Nickel incorporated on the niobium sublattice in orthorhombic Tl3NbSe4 in Pnma, orthorhombic was studied in ML-HSE06 hybrid DFT (remark: further charges may be stable), where its transition level above valence band (0/-1) equals 0.5 eV.
A lithium-on-strontium antisite in rhombohedral Li4SrP2 in R-3m, rhombohedral was studied in ML-r2SCAN with HSE06 band edges (remark: further charges may be stable), where its transition level above valence band (0/-1) equals 0.1 eV.